Estimates, from a fitted model

Columns: ML-estimated formation enthalpy [eV/atom]; ML-estimated highest Γ-point phonon frequency [cm⁻¹]; ML-estimated polycrystalline Young's modulus [gigapascals]
AsPt (P63/mmc) = -0.43 217 93
W6CuO13 = -1.90 827 228
SnC3 = 0.73 1218 279
Ag6PbO5 (I4mm) = -0.35 517 46.9
NaAsF4 = -2.45 627 25.3
Rb2C2H2S5 (C2/c) = -0.47 2223 13.8
NaTlF4 = -2.30 413 56
Hf5In3 = -0.30 213 133
Au51Zr14 = -0.48 177 122
BPd = -0.20 757 193
WC2 (P6/mmm) = 0.01 847 621
Ag2GeF6 = -2.02 635 28.9
SbSe = -0.23 199 45.7
RbTcS4 (I41/a) = -0.73 504 18.9
ScI3 = -1.40 248 23.5
CePtO4 = -2.18 686 170
KHoBr4 = -2.13 197 18.3
MnRh3 = -0.20 239 300
YbCd3 = -0.31 147 65
Cs3TiSnCl9 = -1.94 331 20.3
Mo0.5W0.5N0.98 = -0.37 591 386
NbHf2 (Fd-3m) = -0.07 203 68
PrZn3 (Pnma) = -0.39 196 91
MnCu3 = 0.00 257 134
Ni2CoGa = -0.26 261 167
Cr5.38Ga0.62N5.4 = -0.66 629 399
AgHCN2 = 0.27 3124 20.6
MnS2O5 = -1.53 1083 41.3
HTaO3 (Pm-3m) = -2.42 1500 284
Bi4Cl2O13 = -0.62 1079 64
Cs2SnF6 = -2.98 564 23.5
Cs2InB2H11 = -0.24 2497 14.7